Within ML-DFT (r2SCAN), Na2BaAl4Si4O16 (Iba2) is found to have a mean phonon frequency of 480 cm-1. Within ML-DFT (r2SCAN), Ca7GaV8S16 (P-1) is found to have a lead of parallel spins over the best other order of -122 meV per magnetic atom. Within ML-DFT (r2SCAN), AgMgSn6 (No. 123) is found to have a reflectance (633 nm) of 84.2 %. Within ML-DFT (r2SCAN), Co7CrNb4Ti12 (No. 47) is found to have a reflectance (550 nm) of 57.5 %.